{"formula": "monoclinic BiMgNb3O13Pb3", "sg": "#7", "xc": "ML-r²SCAN", "energy of formation [eV per atom]": -2.31}
{"formula": "Y4Cu2AgAl", "sg": "R-3m", "case": "(10-14) surface", "xc": "an ML model of the study of adsorption in HSE06+D4 (starting from r2SCAN's structures)", "adsorption energy of H by HSE06+D4 [eV]": -1.03}
{"formula": "triclinic C9H12BIO5", "sg": "#2", "case": "absolute temperature 300 K", "xc": "ML-r²SCAN", "isotopically pure lattice thermal conductivity [W/(m K)]": 1.24}
{"formula": "Zr5N4", "sg": "P-1", "case": "(01-3) surface", "xc": "ML-r²SCAN", "surface energy [J/m²]": 1.61}